Formula  Symmetry  Case  Functional  Remark  Result
BaTl6Ni3Te30Ir9Pt7  Cm, no. 8  -  ML-r²SCAN  -  B_0 49.2 GPa
SrCu2GeTe4  I222  -  ML-r²SCAN+rVV10  -  enthalpy of formation -0.50 eV/atom
lithium cobalt hydride Li3CoH6  C2/m, no. 12  -  ML-DD-RSH-CAM with spin-orbit coupling  -  predicted energy gap 5.76 eV
indium sulfide bromide (0001) surface  R3m, no. 160  -  ML-r²SCAN+rVV10  -  E_surf 0.11 J m⁻²
GaN channel with an a-MgO0.61N0.26 dielectric  -  -  ML-r²SCAN with hybrid band edges  a learned potential made the glass; this method failed a lab check  conduction-band offset ΔE_c (insulator minus the semiconductor) -0.05 eV
monolayer SnS2 supported on Al (111)  -  -  ML-r²SCAN+rVV10  -  energy per unit area to separate the interface into unrelaxed slabs 6.66 J m⁻²
magnesium tin boride Mg4SnB2  I4/mmm, no. 139  neutral V_Mg, Mg-rich  ML-r²SCAN  -  E_f 0.93 eV
TaAl  P-6m2  Al migration by the vacancy mechanism, path: the easiest  ML-r²SCAN on a learned potential's paths  -  barrier height for migration 0.69 eV
Ca3GeTe4  Pmn21, no. 31  -  ML-r²SCAN+rVV10  -  B_0 38.3 GPa
monolayer SnS supported on Ru (10-11)  -  -  ML-r²SCAN+rVV10 with HSE06 band edges  this method failed a lab check  Schottky barrier height for electrons 0.66 eV
junction between InGaP (In fraction 0.125) and Al0.4375Ga0.5625As0.1875P0.8125, (001) orientation, at the in-plane lattice constant of Al0.375Ga0.625P  -  -  ML-HSE06 with spin–orbit coupling  this method failed a lab check  barrier height for holes going from the first layer to the second layer 0.16 eV
Zn3BN3  P31m, no. 157  -  ML-r²SCAN  -  r2SCAN-BTE orientationally averaged lattice thermal conductivity at 300 K in the isotopically pure limit 8.9 W m⁻¹ K⁻¹
cesium aluminum iodide CsAl2I7  Pnma, no. 62  (011)-oriented surface  ML-r²SCAN+rVV10  -  valence band maximum below the vacuum level 6.40 eV
La-Ag-Zn compound La2Ag2Zn15  R-3m, no. 166  -  ML-r²SCAN  -  elastic shear modulus 45.2 GPa
amorphous Ge19Se49Te32  -  -  ML-r²SCAN  a learned potential made the glass  ε_s 13.8
Pt3CuGe4  P63/mmc  (11-20) surface  ML-r²SCAN  -  E_surf 1.09 J m⁻²